Estimated by a model fitted to DFT

| Formula | Functional | Remark | Result |
|---|---|---|---|
| CaAg (111)/Co$_2$Si (001) interface | ML-r2SCAN+rVV10 | - | work of separation per unit area 2.6 J/m2 |
| YH$_2$ (111)/SnS$_2$ (0001) interface | ML-r2SCAN+rVV10 | this method failed a lab check: work of separation | work of separation per unit area 2.12 J/m2 |
| Pt$_3$Sn (111) in contact with NaF (110) | ML-r2SCAN+rVV10 | this method failed a lab check: a work of adhesion's change between two substrates | interface separation energy 0.78 J/m2 |
| rhombohedral Ga$_2$O$_3$ (01$\bar{1}$2)/Sr$_2$Ge (001) interface | ML-r2SCAN+rVV10 | - | work of separation per unit area 1.46 J/m2 |
| Fm-3m Na2Se(111) on P21/c As2Se3(010) | ML-r2SCAN+rVV10 | - | work of separation per unit area 0.33 J/m2 |
| Cmcm V2B3(010) on R-3c InF3(0001) | ML-r2SCAN+rVV10 | this method failed a lab check: work of separation | work of separation per unit area 2.27 J/m2 |
| Fm-3m TbAs(100) on P63/mmc Dy(10-10) | ML-r2SCAN+rVV10 | - | work of separation per unit area 1.74 J/m2 |
| I4/mmm Pt2Si(100) on Pm-3m LaB6(111) | ML-r2SCAN+rVV10 | - | work of separation per unit area 2.09 J/m2 |
| Ti$_2$O (0001)/Cu$_2$CdSnTe$_4$ (101) interface | ML-r2SCAN+rVV10 | this method failed a lab check: work of separation | work of separation per unit area 2.73 J/m2 |
| NbPd$_3$ (001)/In$_2$S$_3$ (001) interface | ML-r2SCAN+rVV10 | this method failed a lab check: work of separation | work of separation per unit area 2.17 J/m2 |
| Al (111)/AlInN$_2$ (010) [wurtzite (10-10)] interface | ML-r2SCAN+rVV10 | this method failed a lab check: work of separation | work of separation per unit area 2.34 J/m2 |
| Cmcm YSi(001) on R32 Ni3Se2(10-11) | ML-r2SCAN+rVV10 | - | work of separation per unit area 1.8 J/m2 |
| ZnTe (110)/Cu$_2$SiSe$_3$ (010) interface | ML-r2SCAN+rVV10 | - | work of separation per unit area 0.22 J/m2 |
| P42/mnm IrO2(100) on P6/mmm HfB2(0001) | ML-r2SCAN+rVV10 | - | work of separation per unit area 6.13 J/m2 |
| BeO$_2$H$_2$ (001)/YOF (0001) interface | ML-r2SCAN+rVV10 | - | work of separation per unit area 0.64 J/m2 |
| AuSn$_4$ (010)/V$_3$Ge (100) interface | ML-r2SCAN+rVV10 | - | work of separation per unit area 2.48 J/m2 |
| Nb$_2$C (201)/CsCuO (110) interface | ML-r2SCAN+rVV10 | this method failed a lab check: work of separation | work of separation per unit area 1.38 J/m2 |
| Sc$_3$InN (100)/SrPd$_2$ (100) interface | ML-r2SCAN+rVV10 | - | work of separation per unit area 2.56 J/m2 |
| ScPt$_3$ (100)/hexagonal CuAlO$_2$ (10$\bar{1}$0) interface | ML-r2SCAN+rVV10 | this method failed a lab check: work of separation | work of separation per unit area 1.73 J/m2 |
| Zr (10$\bar{1}$1)/Sr$_3$P$_4$ (110) interface | ML-r2SCAN+rVV10 | this method failed a lab check: work of separation | work of separation per unit area 2.37 J/m2 |
| R-3m PtCoO2(0001) on P-3m1 Sc2C(10-10) | ML-r2SCAN+rVV10 | - | work of separation per unit area 4.8 J/m2 |
| Fm-3m Co2FeAl(100) on P63/mmc WS2(0001) | ML-r2SCAN+rVV10 | this method failed a lab check: work of separation | work of separation per unit area 1.75 J/m2 |
| IrSi (101)/tetragonal ZrO$_2$ (101) interface | ML-r2SCAN+rVV10 | this method failed a lab check: work of separation | work of separation per unit area 1.29 J/m2 |
| Ga (010) in contact with GaN (11$\bar{2}$0) | ML-r2SCAN+rVV10 | this method failed its lab check | interface separation energy 1.64 J/m2 |
| TaAs$_2$ (20$\bar{1}$)/PtAl (110) interface | ML-r2SCAN+rVV10 | - | work of separation per unit area 2.31 J/m2 |
| IrSi (011)/Cr$_2$AlC (0001) interface | ML-r2SCAN+rVV10 | - | work of separation per unit area 4.28 J/m2 |
| Ir(111) on Ta2O5(100) (B-type pentoxide structure) | ML-r2SCAN+rVV10 | this method failed a lab check: a work of adhesion's change between two substrates | interface separation energy 1.11 J/m2 |
| Im-3m Li(110) on P63/mmc MoTe2(0001) | ML-r2SCAN+rVV10 | this method failed a lab check: work of separation | work of separation per unit area 0.85 J/m2 |
| NbGa$_3$ (001)/Zr$_3$Ge (100) interface | ML-r2SCAN+rVV10 | - | work of separation per unit area 3.28 J/m2 |
| TaTe$_4$ (110)/Mo$_3$Al$_2$C (110) interface | ML-r2SCAN+rVV10 | - | work of separation per unit area 1.7 J/m2 |
| Nb (110)/Sc$_2$Se$_3$ (001) interface | ML-r2SCAN+rVV10 | this method failed a lab check: work of separation | work of separation per unit area 1.83 J/m2 |
| TiAl (110)/LaZn (110) interface | ML-r2SCAN+rVV10 | - | work of separation per unit area 2.19 J/m2 |